# Surrogate-model predictions for possibly hypothetical materials (not first-principles results)

We ran ML-r²SCAN+rVV10 on IrBi2GaS4 (P2_1/c) and found that its bulk elastic modulus is 59 GPa.